# ML estimates for possibly hypothetical materials (not simulated directly)

compound, symmetry, case, functional, remark, result
β-Ta2N(10-10)/cubic indium arsenide (110), -, -, ML-r2SCAN+rVV10 with HSE06 band edges, this method failed a lab check, electron Schottky barrier -0.33 eV
RuTaO4, I41md, "neutral Ta vacancy, Ta-rich", ML-r2SCAN, -, formation energy E_f 8.90 eV
orthorhombic Mg6Al10ZnInCo6, Amm2, -, ML-r2SCAN, -, shear elastic modulus 55 GPa
amorphous 75.8ZrO2–24.2Ga2O3 (mol%), -, -, ML-r2SCAN with HSE06's shift, a learned potential made the glass; this method failed a lab check, estimated Tauc-plot optical bandgap 5.09 eV
Td-WTe2/1L tin monoxide, -, -, ML-r2SCAN+rVV10, -, unrelaxed work of separation W_sep 0.20 J/m²
tetragonal Ba3Zn9Hg3Te17Se10, I-42d, -, ML-r2SCAN+rVV10, -, "Tr(κL)/3 of the isotopically pure material at 300 K (BTE, r2SCAN functional) 0.42 W/(m·K)"
rhombohedral AlPI2F4, R3, -, ML-r2SCAN+rVV10, -, hole effective mass 2.19 m_e
rhombohedral Mg4O3Se, R3m, -, ML-r2SCAN and r2SCAN+rVV10, -, ε(0) 6.7
triclinic Zr6PO12, P1, -, ML-r2SCAN+U, -, B0 167 GPa
"Pd2Ga on Si(001), with segregated W", -, -, ML-r2SCAN, -, interfacial energy σ 0.79 J/m²
monoclinic AgCdInSe3, Cm, nitrogen incorporated on the selenium sublattice, ML-HSE06, further charges may be stable, transition level ε(0/−1) measured from the VBM 0.04 eV
monoclinic Mo3(CO3)2(OH)2, P2_1/c, -, ML-r2SCAN, -, B0 80 GPa